{"compound": "AgScS2", "space_group": "I-42d", "method": "ML-r2SCAN", "remark": "without LO-TO splitting", "highest phonon wavenumber at q = 0 (without LO–TO splitting) [cm⁻¹]": 362}
{"compound": "fcc Pt(111) deposited on orthorhombic GeSe(100)", "method": "ML-r2SCAN+rVV10 with HSE06 band edges", "remark": "this method failed a lab check", "ΦBn [eV]": 0.6}